Estimates from a network trained on simulations for real and hypothetical materials

We ran an ML model of the study of a defect (r2SCAN, against HSE06's band edges) on a vanadium dopant on a W site in cation-ordered wurtzite Zn3WN4 (remark: further charges may be stable) and found that its formation energy of the defect with the Fermi level at mid-gap, under growth conditions that favour it is 1.2 eV. When Cu with Ge in solid solution (900 K) is calculated with ML-r2SCAN, the ΔG_seg (bulk → GB) is -0.4 eV. We ran ML-r2SCAN+rVV10 on the Al5C3N (0001) (P6_3/mmc)/InVO4 (010) (Cmcm) interface (remark: this method failed a lab check) and found that its interface separation energy is 1.0 J/m2. When In0.4375Ga0.5625As/In0.5625Al0.4375As on InP(001) is calculated with ML-HSE06 + spin-orbit coupling (remark: this method failed a lab check), the valence band offset of In0.4375Ga0.5625As with respect to In0.5625Al0.4375As is 0.2 eV.